Formula  Space group  System  Method  Result
BaAgS2Ge  Imm2  -  ML-r²SCAN  elastic constant (C66) 17.4 GPa
Mg3Ta7O19 (10-10) surface  #176  from the bulk band edges  ML-r²SCAN  electron affinity 3.64 eV
Y4RhAl3  #123  -  ML-r²SCAN  cohesive energy 4.63 eV/atom
Ca2Ni4GaSi3  P-4m2  -  ML-r²SCAN  reflectance (450 nm) 50.0 %
Li2MgAl2S5  #4  -  ML-r²SCAN  vibrational free energy (200 K) 38.8 meV/atom
ZnCu2TeCS11  #82  -  ML-r²SCAN  largest longitudinal d 5.9 pC/N
CaHg8Zn7O16  #12  -  ML-r²SCAN  gap slope with pressure 2 meV/GPa
Ba2Au3BiIn4  #115  -  ML-r²SCAN  resistivity times mean free path 24.3 ×10⁻¹⁶ Ω m²
C22H16NaBr10O6  #2  -  ML-r²SCAN+rVV10 shifted to the HSE06 gap  Abbe number 17.4
Zr3TiBeZn4Mo  #164  -  ML-r²SCAN  elastic constant (C12) 86 GPa
La14Y2Si6Ge42Pt7Br  #38  -  ML-r²SCAN  states at the Fermi level 0.264 per eV per atom
W2Ni3Ga  P4/mmm  -  ML-r²SCAN  interband ε2 (1.25 eV) 33.8